| compound | space group | case | theory | remark | result |
|---|---|---|---|---|---|
| MgZnTe2 | P-4m2 | iridium substitutional on tellurium | an ML model of the study of a defect (r²SCAN+rVV10, against HSE06's band edges) | further charges may be stable | defect formation energy for a midgap Fermi level, minimized over the allowed atomic chemical potentials 2.8 eV |
| Sr3Ga2P4 | C2/c | cobalt substitutional on gallium, at the defect's most favorable μ limit | ML-r²SCAN with HSE06 band edges | further charges may be stable | formation energy (EF = Eg/2) 0.7 eV |
| germanium diselenide (GeSe2) | P21/c | phosphorus substitutional on selenium, at the defect's most favorable μ limit | ML-r²SCAN+rVV10 with HSE06 band edges | further charges may be stable | formation energy (EF = Eg/2) 1.0 eV |
| Dy2Mg3Zn9CdSe16 | Pnma | dysprosium self-interstitial, at the defect's most favorable μ limit | ML-r²SCAN with HSE06 band edges | further charges may be stable | formation energy (EF = Eg/2) 1.8 eV |
| AlSbO4 | I-42d | Al vacancy, in the growth that favours it most | ML-r²SCAN with HSE06 band edges | further charges may be stable | formation energy (EF = Eg/2) 6.2 eV |
| Cs2Zn3S4 | Fmmm | interstitial H | an ML model of the study of a defect (r²SCAN, against HSE06's band edges, with one trapped carrier's self-interaction removed) | further charges may be stable | defect formation energy for a midgap Fermi level, minimized over the allowed atomic chemical potentials 1.8 eV |
| Sr4GeO2 | I-42d | oxygen-site vacancy | an ML model of the study of a defect (r²SCAN+rVV10, against HSE06's band edges) | further charges may be stable | defect formation energy for a midgap Fermi level, minimized over the allowed atomic chemical potentials 0.7 eV |
| yttrium oxytungstate (Y2WO6) | P212121 | oxygen-site vacancy, at the defect's most favorable μ limit | ML-r²SCAN with HSE06 band edges | further charges may be stable | formation energy (EF = Eg/2) -0.4 eV |